Q: What does ML-DD-r²SCANH with spin-orbit coupling give for InCdPSe (space group P3m1)?
A: The predicted band gap is 1.42 eV.

Q: What does ML-r²SCAN give for orthorhombic Ir3Ti5(001) (space group Pmm2)?
A: The adsorption energy of Cl by r2SCAN is -2.69 eV.